Approximate values from a learned model for real and hypothetical materials (not calculations):

Formula & Symmetry & Method & Predicted onset above band gap [eV] \\
\hline
MgTi2Co3Sb3 & Cc & ML-r²SCAN shifted to the HSE06 gap & 0.256 \\
Ba$_{2}$SnSbAs$_{3}$S$_{10}$ & #2 & ML-r²SCAN+rVV10 shifted to the HSE06 gap & 0.164 \\